Estimates for ideal, clean interfaces

Pm-3n Mo3Si(100) on P42/nmc ZrO2(001) was studied in ML-r2SCAN+rVV10 (remark: this method failed a lab check: work of separation), where its ideal work of separation (W<sub>sep</sub>) equals 1.9 J m⁻².
Within ML-r2SCAN+rVV10, Fm-3m LaTe(100) on P42/mnm MgSb2O6(100) (remark: this method failed a lab check: work of separation) is found to have an ideal work of separation (W<sub>sep</sub>) of 2.6 J m⁻².
the Nb(110) (Im-3m)/MgSe<sub>2</sub>(110) (Pa-3) interface was studied in ML-r2SCAN+rVV10 (remark: this method failed a lab check: work of separation), where its ideal work of separation (W<sub>sep</sub>) equals 3.4 J m⁻².
Within ML-r2SCAN+rVV10, P63/mcm Y5Ge3(0001) on P63/mcm Zr5Al3C(0001) is found to have an ideal work of separation (W<sub>sep</sub>) of 3.8 J m⁻².
Within ML-r2SCAN+rVV10, Fm-3m Pd(110) on Pm-3m YPt3(110) is found to have an ideal work of separation (W<sub>sep</sub>) of 3.7 J m⁻².
Within ML-r2SCAN+rVV10, the Li(110) (Im-3m)/CuInS<sub>2</sub>(101) (I-42d) interface (remark: this method failed a lab check: work of separation) is found to have an ideal work of separation (W<sub>sep</sub>) of 1.9 J m⁻².
Within ML-r2SCAN+rVV10, the Th(111) (Fm-3m)/Mg<sub>2</sub>NF(001) (I4<sub>1</sub>/amd) interface (remark: this method failed a lab check: work of separation) is found to have an ideal work of separation (W<sub>sep</sub>) of 1.4 J m⁻².
Within ML-r2SCAN+rVV10, the Al(110) (Fm-3m)/BiInO<sub>3</sub>(010) (Pna2<sub>1</sub>) interface (remark: this method failed a lab check: work of separation) is found to have an ideal work of separation (W<sub>sep</sub>) of 1.8 J m⁻².
Pm-3m NbRh3(100) on I41/a CaZnF4(001) was studied in ML-r2SCAN+rVV10 (remark: this method failed a lab check: work of separation), where its ideal work of separation (W<sub>sep</sub>) equals 1.8 J m⁻².
Within ML-r2SCAN+rVV10, the PdCu<sub>3</sub>(110) (Pm-3m)/SrSb<sub>2</sub>O<sub>6</sub>(10-12) (P-31m) interface (remark: this method failed a lab check: work of separation) is found to have an ideal work of separation (W<sub>sep</sub>) of 1.6 J m⁻².
P63/mmc Os(10-11) on Pbam Ru5Si3(010) was studied in ML-r2SCAN+rVV10, where its ideal work of separation (W<sub>sep</sub>) equals 5.3 J m⁻².
Fm-3m NiSi2(111) on P42/mnm SnO2(100) was studied in ML-r2SCAN+rVV10 (remark: this method failed a lab check: work of separation), where its ideal work of separation (W<sub>sep</sub>) equals 1.8 J m⁻².